Surrogate-model predictions

Within ML-estimated HSE06, Br replacing an O atom paired with a C_O substitution in monoclinic HfO2 in P21/c (remark: shallow levels aren't counted) is found to have a ε(+7/+5) referenced to the valence band edge of 1.85 eV. Within ML-predicted HSE06, Be at a Si site next to an extra, interstitial N atom in 4H-SiC is found to have a pair binding energy at total charge -2 of 0.95 eV.